Estimates from a network trained on simulations for real and hypothetical materials

F-43m AlSb(110) on I4/mmm Rb2CaH4(001) by ML-r2SCAN+rVV10 with HSE06 band edges → band offset VBM(film) − VBM(substrate) 1.09 eV
C16H17BrN2O4 (P-1), (01-1) surface, from the bulk band edges by ML-r²SCAN → valence band maximum below the vacuum level 5.51 eV